Learned estimates of DFT results for materials that may not exist.

1. Sr2LuPaN4(121) slab (P2/c): ML-r²SCAN ionization energy 2.78 eV
2. amorphous As0.26Se0.36S0.38: ML-r²SCAN+D3 (remark: a learned potential made the glass) E_form 0.01 eV atom⁻¹